# Approximate values from a learned model for materials that may not exist (not calculations)

We ran ML-r2SCAN on the (310) surface of Ru3In7 intermetallic [C2/m, #12] and found that its E_vac − EF is 4.25 eV.
We ran ML-r2SCAN on SrTaO2As [C2221, #20] and found that its effective mass of electrons is 0.43 m₀.
When strontium bismuth chromium oxide (Sr2BiCrO6) [Cmc21, #36] is calculated with ML-r2SCAN+U, the heat of formation is -2.42 eV atom⁻¹.
When K3YAs2O6 [P-3m1, #164] is calculated with ML-r2SCAN, the hole effective mass mh* is 1.68 m₀.